compound, symmetry, theory, result
CuAu₃Ag, No. 15, ML-r2SCAN meta-GGA, plasma energy ħω_p 7.73 eV
In₃Sn, No. 225, ML-r2SCAN meta-GGA, plasma energy ħω_p 9.52 eV
BaCa6Rh, Pnma, ML-r2SCAN meta-GGA, plasma energy ħω_p 1.91 eV
La₁₂Zn₃In₂Tc₈Pd₁₅, No. 25, ML-r2SCAN meta-GGA, plasma energy ħω_p 2.13 eV
LaYCu, P4/nmm, ML-r2SCAN meta-GGA, plasma energy ħω_p 3.73 eV
Zr6FeSb2, P-62m, ML-r²SCAN+rVV10, plasma energy ħω_p 2.67 eV
BaAg₃In, No. 107, ML-r2SCAN meta-GGA, plasma energy ħω_p 4.21 eV
Y₂HfPtGa₃Ge₂, No. 38, ML-r2SCAN meta-GGA, plasma energy ħω_p 3.39 eV
Mg₂Pd₈In, No. 12, ML-r2SCAN meta-GGA, plasma energy ħω_p 4.36 eV
Ni₂Ir₂Cu, No. 2, ML-r2SCAN meta-GGA, plasma energy ħω_p 3.52 eV
Y13MnZnNi5Au4, P3m1, "ML-r²SCAN, from the Fermi surface", mean intraband plasma frequency 1.93 eV
TiPd₅Au₄, No. 12, ML-r2SCAN meta-GGA, plasma energy ħω_p 3.71 eV
Ca₂Sn₂Ge, No. 194, ML-r2SCAN meta-GGA, plasma energy ħω_p 2.35 eV
TiRuRh6, P4/mmm, ML-r2SCAN meta-GGA, plasma energy ħω_p 5.47 eV
La₆AsP₂Se₃, No. 12, ML-r²SCAN+rVV10, plasma energy ħω_p 3.67 eV
MnPt₂Sn₄, No. 166, ML-r2SCAN meta-GGA, plasma energy ħω_p 4.67 eV